1. Cd7ZnTe8 (F-43m), dysprosium substituting for cadmium (Dy_Cd): ML-DD-RSH-CAM (remark: further charges may be stable; 4f levels left out) (+/0) thermodynamic transition level above the valence band edge 1.95 eV
2. glassy zinc-tellurium (36 at.% Zn and 64 at.% Te): ML-r²SCAN with HSE06's shift (remark: a learned potential made the glass; this method failed a lab check) predicted Tauc optical gap 1.08 eV
3. Ga (I4/mmm), dilute Ir solute: ML-r²SCAN ΔH_sol (elemental solute reference) -0.63 eV
4. glassy aluminum-tantalum-germanium-arsenic (20 at.% Al, 11 at.% Ta, 52 at.% Ge and 17 at.% As): ML-r²SCAN+rVV10 (remark: a learned potential made the glass) formation energy relative to the pure elements -0.09 eV/atom
5. CsEuPSe3 (100) surface (P2_1/c): ML-r²SCAN+rVV10 specific surface energy 0.30 J/m²
6. Ca2Al2Se5 (P-3m1): ML-r²SCAN and r²SCAN+rVV10 ε_inf 5.21
7. In0.875Al0.125As0.0625P0.9375–In0.375Al0.625As0.875Sb0.125 heterointerface, pseudomorphic on InP(001): ML-HSE06 + SOC (remark: this method failed a lab check) hole barrier from In0.875Al0.125As0.0625P0.9375 into In0.375Al0.625As0.875Sb0.125 -0.33 eV
8. Zr2SnP3WO15 (P-1), temperature: 300: ML-r²SCAN κ_L (avg., isotopically pure, 300 K, r2SCAN-BTE) 1.58 W/m-K